Estimates from a network trained on simulations for real and hypothetical materials (not calculations):

| Compound | Symmetry | System | Theory | Ionization potential (IP) [eV] |
|---|---|---|---|---|
| Zn2MoF7 | P21, No. 4 | (10-1) surface | ML-r2SCAN+U | 7.01 |
| Bi2C2O4 | Pbam, No. 55 | (011) surface | ML-r2SCAN+rVV10 | 5.14 |